Wherever a method is named below, the value is a machine-learned estimate of what it would give, not a calculation or measurement. Some random noise has been added.

For the (Pt_i–Te_O) defect complex in cubic In2O3, the association energy (neutral defects, positive means attraction) expected from ML-estimated HSE06 hybrid DFT is 0.4 eV.
For an adsorbed Au atom and substitutional Na on the Te site in adjacent positions in the MoTe₂ monolayer lattice (remark: all defects neutral), the binding energy expected from ML-estimated HSE06 hybrid DFT is 1.76 eV.
When Be on Ga's site next to Nb on Zn's site in InGaZnO4 (P2/m, an ordered alloy) is treated with ML-estimated HSE06 hybrid DFT, the association energy (neutral pair from neutral constituents, > 0 is attractive) is 4.0 eV.
Here the binding energy (neutral pair from neutral constituents, positive if bound) for a phosphorus–sulfur defect pair (PN–SN) in β-silicon nitride is given by ML-estimated HSE06 hybrid DFT as 1.0 eV.
The ML-estimated HSE06 hybrid DFT value of the Eb (neutral pair from neutral constituents, > 0 is attractive) for the arsenic-silver pair (As_Sn–Ag_Sn) in α-SnO is 0.62 eV.
In ML-estimated HSE06 hybrid DFT, the complex binding energy for neutral pair from neutral constituents (isolated defects minus complex) associated with the (B_In + Nb_Ga) complex in CuAu-I ordered InGaAs₂ (chemically ordered alloy) is 0.00 eV.
Checked the ML-estimated HSE06 hybrid DFT association energy (neutral pair from neutral constituents, energy cost of separating the pair) for interstitial chromium paired with interstitial titanium (Cr_i–Ti_i) in cuprite cuprous oxide and got about 1.8 eV.
ML-estimated HSE06 hybrid DFT | Al-site Ba next to As-site C (Ba_Al–C_As) in B3 aluminum arsenide | association energy for neutral pair from neutral constituents (positive means attraction) | 0.85 eV
The entry for the carbon-phosphorus pair (CO–PO) in tetragonal SnO records the ML-estimated HSE06 hybrid DFT E_bind (neutral defects, positive if bound) as 0.5 eV.
